Properties predicted by machine learning for real and hypothetical materials (not simulated directly):

Calculations on C12H12Hf2Bi2O10 in P-1, #2 with ML-r2SCAN+rVV10 yield a mh* of 4.8 m_e.
Calculations on Cl6 Hg1 Pd1 in P-31c, #163 with ML-r2SCAN+rVV10 yield a mh* of 3.9 m_e.
With ML-r2SCAN+U+rVV10, we obtain for Br8 Fe2 Na1 Tl1 in C2/m, #12 a mh* of 3.6 m_e.
With ML-r2SCAN+U, we obtain for Fe3N8·2H2O in P-1, #2 a mh* of 7.6 m_e.
Calculations on Co1 O9 S3 Sr2 in P-1, #2 with ML-r2SCAN+U yield a mh* of 13.9 m_e.
With ML-r2SCAN+rVV10, we obtain for H1 N1 Si2 Sr6 in R-3, #148 a mh* of 0.59 m_e.
Calculations on As1 Ca3 Ga3 O14 Si2 in P321, #150 with ML-r²SCAN yield a mh* of 7.3 m_e.
Calculations on Bi1 O6 Sc1 Sr1 in P312, #149 with ML-r²SCAN yield a mh* of 5.7 m_e.